These calculated values have been blurred a little, so none is exact

approximate r2SCAN run on crystalline InGaZnO4, with Ga and Zn ordered in rows, interstitially diffusing La with charge +3 (remark: In r2SCAN another form that isn't compact lies up to 0.5 eV below the one that the barrier counts from) finished: migration energy (along [0 1 0]) = 2.02 eV